Estimates, from a fitted model

Columns: ML-estimated volume per atom [Å³]; ML-estimated thermal conductivity [W/(m K)]; ML-estimated enthalpy of formation [eV/atom]; ML-estimated Debye temperature θ_D [kelvin]
Na2LiNi3 (P6_3/mmc) is 16.6 32.1 0.04 300
Na2TbF6 is 13.0 2.51 -3.59 330
Cd2As20H12C9 is 18.3 2.04 0.26 190
Sm2CsO6Mo is 16.1 1.50 -2.95 320
S10Pb3 (P-43m) is 24 1.19 -0.28 190
LaNiCo (P63/mmc) is 17.5 7.3 -0.22 200
Pd3Rh is 14.5 70 0.04 320
C2.7N6.3H6CrO3 (P2_1/m) is 10.6 2.32 -0.37 330
Ca0.96Na0.02Al1.98Si2.04O8 is 12.9 2.88 -3.38 570
La6Mg23Ge is 26 3.25 -0.20 280
BCl4S4F3 is 22 1.27 -0.94 170
KCuBiSe3 is 27 0.60 -0.59 170
VH4Ru4O6F is 9.5 3.31 -1.07 390
Ca0.8Cd0.2CO3 (R-3c) is 11.9 2.16 -2.29 440
H9WO4N3 is 9.2 1.73 -0.76 290
FeH5C5BrNO2 is 12.6 2.19 -0.40 260
KFeH8N2F6 is 9.6 1.50 -1.53 370
RbCoPO4 is 15.4 2.15 -2.27 340
Tb3Pt4As0.1Ge5.9 is 18.4 7.0 -0.92 270
YCu4O4 is 12.5 1.93 -1.55 320
LaH12Ru2O7F9 is 10.0 1.43 -1.72 330
Cs2PtS2 is 30 1.31 -1.08 170
SeGe3 is 23 6.8 -0.14 230
H8GeN2F5 is 8.4 1.72 -1.33 360